# Properties predicted by machine learning for materials that may not exist (not first-principles results)

Q: What does ML-PBEsol give for a neutral Pd monovacancy in NPdPt2 (space group R-3m) (Pd-rich)?
A: The defect formation enthalpy ΔH_f is 0.64 eV.

Task: estimate the ML-r2SCAN result for V3Co4Al (space group R-3m).
Answer: modulus of rigidity (G) 108 GPa